Rough figures, taken from calculations and perturbed at random.

The approximate dielectric-dependent hybrid + spin-orbit coupling band offset VBM(first layer) − VBM(second layer) for an AgTa$_{0.75}$Nb$_{0.25}$O$_{3}$/YScO$_{3}$ heterostructure on a (001) AgTa$_{0.75}$Nb$_{0.25}$O$_{3}$ substrate is 0.8 eV.
[approximate r2SCAN] The upper bound for the barrier height of long-range 3-D migration for interstitial Ti ($\mathrm{Ti_{i}}$) diffusion in zircon-type ZrSiO$_{4}$ (charge state +4) (remark: In r2SCAN a form with the displaced host atom further from the guest, or the host further rearranged, lies up to 0.6 eV below the lowest compact form) is 1.6 eV.
When interstitial Ga ($\mathrm{Ga_{i}}$) diffusion in bixbyite Y$_{2}$O$_{3}$ (charge state +3) is treated with approximate HSE06, the three-dimensional migration energy is 1.6 eV.
Going by approximate r2SCAN, the E$_{rel}$ (lowest found at r = 3.73 Å, q = +1, zero at the nearest pair) for a La dopant on a Hf site adjacent to an O-site vacancy in baddeleyite-type HfO$_{2}$ should be about 1.4 eV.
Applied to vacancy-mediated Re diffusion on the Mo sublattice in bcc Mo, approximate r2SCAN gives the E$_{bind}$ of the vacancy-impurity complex (attractive if > 0) as 0.18 eV.
Estimated association energy (Fermi energy at the conduction band edge, > 0 is attractive) for a B dopant on a Si site adjacent to a N dopant on a C site in 3C-SiC (F-43m) (approximate HSE06): 0.90 eV.
Within the approximate HSE06 approximation, the (2+/0) level relative to the valence band maximum for a Sc dopant on a Hf site adjacent to a Sn dopant on a Hf site in monoclinic HfO$_{2}$ (P2$_{1}$/c) takes the value about 0.1 eV.
Turning to interstitial As ($\mathrm{As_{i}}$) diffusion in rocksalt MgO (charge state -1), the approximate r2SCAN three-dimensional migration energy amounts to about 0.7 eV.
With the approximate r²SCAN+rVV10 with HSE06 band edges functional, the Schottky barrier Φ$_{n}$ for the ML SnO/Co (0001) interface (remark: this method failed a lab check: a barrier's change between two contacts, against spectra) works out to 1.30 eV.
If you need the association energy (($\mathrm{B_{C}}$–$\mathrm{H_{i}}$) (q = -2) from $\mathrm{B_{C}}$ (q = -1) + $\mathrm{H_{i}}$ (q = -1), > 0 is attractive) for a substitutional B dopant adjacent to a H interstitial defect in C (Fd-3m), approximate r2SCAN gives about -1.05 eV.
Here the diffusional activation energy for vacancy-mediated Ta diffusion on the Ni sublattice in fcc Ni is given by approximate r2SCAN as about 2.4 eV.
The approximate PBE0 prediction for the (2+/0) level relative to the valence band maximum of a F dopant on an O site adjacent to a H interstitial defect in HfSiO$_{4}$ (I4$_{1}$/amd) is 4.46 eV.
In this work, the metastable (5+/4+) level's depth below the conduction band minimum for a C dopant on an O site adjacent to a Sc dopant on a Zr site in monoclinic ZrO$_{2}$ (P2$_{1}$/c) at the approximate HSE06 level is 1.7 eV.
